SrRh10Ge6(100) slab (Pnma) by an ML model of the study of adsorption in HSE06+D4 (starting from r²SCAN+rVV10's structures) → O adsorption energy (HSE06+D4) 0.14 eV
Ca3HfSb2Te2(10-11) slab (P-31m) by ML-RPBE → energy of adsorption of OH (GGA-RPBE) -0.94 eV
Mn3CoNiB5(011) slab (Cmcm) by ML-RPBE → hydrogen adsorption energy calculated with the RPBE functional -0.39 eV
Hf2TiNbN (P4/mmm), (100) surface by ML-r2SCAN → Ead of Cl using r²SCAN -3.00 eV
Mg12Mn3PoO16(11-20) slab (R3m) by an ML model of the study of adsorption in HSE06+D4 (starting from r²SCAN's structures) → H adsorption energy (HSE06+D4) -0.51 eV
ZrCoCu2(001) slab (I4/mmm) by ML-RPBE → energy of adsorption of OH (GGA-RPBE) -1.18 eV
Ba2Pd4InSn (P-3m1), (0001) surface by ML-RPBE → hydrogen adsorption energy calculated with the RPBE functional -0.31 eV
Pu3In2Sn3Ge3C4(100) slab (Cmm2) by ML-RPBE → nitrogen adsorption energy calculated with the RPBE functional 0.46 eV
MgHgTa4O12(010) slab (Cmmm) by ML-RPBE → hydrogen adsorption energy calculated with the RPBE functional -0.73 eV
Mo3SiC (Cmcm), (130) surface by an ML model of the study of adsorption in HSE06 (starting from r²SCAN's structures) → ΔE_ads(CO) at the HSE06 level -1.72 eV
La3ZnSi2(001) slab (Pnma) by ML-RPBE → hydrogen adsorption energy calculated with the RPBE functional -0.61 eV
TiSi2P2TeS(11-2) slab (Cm) by ML-r2SCAN → Ead of N using r²SCAN -0.15 eV
Li2ZnPtSn2O8(010) slab (P212121) by ML-r2SCAN → Ead of H using r²SCAN -1.32 eV
Fr2RuO2F4 (C2/m), (010) surface by ML-RPBE → energy of adsorption of CO (GGA-RPBE) -0.13 eV
La12Ni6Pb(110) slab (Im-3) by ML-RPBE → energy of adsorption of CO (GGA-RPBE) -1.94 eV
MgRhIrSi (F-43m), (100) surface by ML-RPBE → energy of adsorption of CO (GGA-RPBE) -1.69 eV
ZnBi2O4(111) slab (Fd-3m) by an ML model of the study of adsorption in HSE06+D4 (starting from r²SCAN's structures) → S adsorption energy (HSE06+D4) 0.26 eV
ScZrAg(131) slab (Cmcm) by an ML model of the study of adsorption in HSE06+D4 (starting from r²SCAN+rVV10's structures) → H adsorption energy (HSE06+D4) -1.24 eV
Y4B3 (I4/mmm), (103) surface by an ML model of the study of adsorption in HSE06+D4 (starting from r²SCAN+rVV10's structures) → E_ads of CO (HSE06+D4) -3.35 eV
PdRh3(112) slab (Cmcm) by an ML model of the study of adsorption in HSE06 (starting from r²SCAN's structures) → E_ads(O) from HSE06 0.56 eV
CsPd14AgBTe2(0001) slab (P3) by ML-RPBE → nitrogen adsorption energy calculated with the RPBE functional 1.79 eV
CoPd2Pt(001) slab (P4mm) by ML-r2SCAN → Ead of F using r²SCAN 0.29 eV
CrCo2(0001) slab (P-3m1) by ML-RPBE → energy of adsorption of OOH (GGA-RPBE) 3.31 eV
Sr2PtAs3(011) slab (Fmmm) by ML-RPBE → hydrogen adsorption energy calculated with the RPBE functional -0.14 eV
ThNi2B2C(001) slab (I4/mmm) by ML-r2SCAN → Ead of N using r²SCAN -1.56 eV
CuPbHfS4(011) slab (Imma) by ML-RPBE → nitrogen adsorption energy calculated with the RPBE functional 1.29 eV
Hf3Sc5Cd3O7 (Cmmm), (111) surface by an ML model of the study of adsorption in HSE06 (starting from r²SCAN+rVV10's structures) → ΔE_ads(CO) at the HSE06 level -2.25 eV
CoCu3O8(203) slab (P4/mbm) by an ML model of the study of adsorption in HSE06 (starting from r²SCAN's structures) → E_ads(S) from HSE06 -0.03 eV
Cu20F7(01-12) slab (R-3) by ML-RPBE → sulfur adsorption energy calculated with the RPBE functional -0.76 eV
Dy3CoGa2C(111) slab (Fd-3m) by an ML model of the study of adsorption in HSE06 (starting from r²SCAN's structures) → E_ads(H) from HSE06 -1.24 eV
Sc6Mg6ReIn11Ag12(10-1) slab (Pm) by ML-RPBE → hydrogen adsorption energy calculated with the RPBE functional -0.35 eV
ZnIn2SiP4(103) slab (I-42m) by ML-r2SCAN → ΔE_ads(H2O) at the r²SCAN level -0.97 eV